amorphous Zn77Ge13Al10 oxide by ML-r²SCAN+rVV10 (remark: a learned potential made the glass) => formation energy -1.8 eV/atom
β-AlIn0.5Ga0.5O3/β-AlGaO3 heterojunction, (010) orientation, at the in-plane lattice constant of β-In0.25Ga1.75O3 by an ML model of a dielectric-dependent hybrid + spin-orbit coupling (remark: this method failed a lab check) => electron barrier from the first layer into the second 0.9 eV
SnV2CS2 [P-3m1] by ML-DFT-PBEsol => bulk modulus 110 GPa
Hf2Ni deposited on Ge(110) by ML-r²SCAN with HSE06 band edges (remark: this method failed a lab check) => electron barrier 0.5 eV